ML-DFT-r2SCAN gives Sc2Zr2BiAs (I4mm, no. 107) a total DOS at the Fermi energy calculated with SOC of 0.98 per eV per atom.
ML-DFT-r2SCAN gives AlCuAu4 (C2/m, no. 12) an ε2^inter(5 eV) of 4.98.
ML-DFT-r2SCAN predicts that Ca5N2S2 (C2/m) has an E_ZPE of 44.1 meV/atom.
ML-r²SCAN+rVV10 with HSE06 band edges gives P-3m1 HfS2(0001) on I4/mmm Ba3In2O6(001) a conduction-band offset (HfS2 minus Ba3In2O6) of -1.22 eV.
ML-r²SCAN+SOC gives Sr(H2AsO2)2 (Ccce, no. 68) a coefficient α of the linear-in-k spin splitting in the conduction band of 0.0000 eV Å.
ML-r²SCAN+SOC gives Tl2In2PbCl16 (R-3m, no. 166) a linear-in-k valence-band spin-splitting parameter of 0.0000 eV Å.
ML-r²SCAN+rVV10 with HSE06 band edges predicts that cubic CaSe (100) grown on tetragonal AlInAs2 (100) [zincblende (110)] has a conduction-band offset (CaSe minus AlInAs2) of 0.52 eV.
ML-DFT-r2SCAN predicts that Cu2Te2O5Cl2 (P-4) has a largest phonon DOS gap of 77 cm⁻¹.